Properties predicted by machine learning for known or invented materials (not first-principles results)

ML-r²SCAN + spin-orbit coupling gives Br2CSc2 (R-3m, no. 166) a valence-band spin-splitting strength αv of 0.0000 eV Å. ML-r²SCAN + spin-orbit coupling predicts that AsBiCl12GeLi2Tl2 (P-1, no. 2) has a valence-band spin-splitting strength αv of 0.0000 eV Å. ML-r²SCAN + spin-orbit coupling gives KBe2AlF8 (R-3m) a valence-band spin-splitting strength αv of 0.0000 eV Å. ML-r²SCAN + spin-orbit coupling predicts that CaF10Ti2 (C2/c, no. 15) has a valence-band spin-splitting strength αv of 0.0000 eV Å.